Estimates for ideal, clean interfaces

crystal, functional, remark, work of separation (WoS) [J/m^2]
Pm-3n V3Si(100) on I4/mmm TiAl3(101), ML-r2SCAN+rVV10, -, 3.92
LaZn(100) on top of Tc(10-10), ML-r2SCAN+rVV10, -, 3.54
LiPb(10-11) on top of W₅Si₃(100), ML-r2SCAN+rVV10, -, 2.05
TaNi₃(001) on top of CoSn(10-10), ML-r2SCAN+rVV10, -, 4.18
Pm-3m YZn(111) on F-43m CdS(110), ML-r2SCAN+rVV10, this method failed a lab check: work of separation, 2.06
C2/m CuAl(11-2) on F-43m InAs(110), ML-r2SCAN+rVV10, this method failed a lab check: work of separation, 1.43
V₈N(110) on top of Cu₂ZnSiTe₄(001), ML-r2SCAN+rVV10, this method failed a lab check: work of separation, 2.54
Ag(110) on top of AlAs(111)A, ML-r2SCAN+rVV10, this method failed a lab check: work of separation, 1.25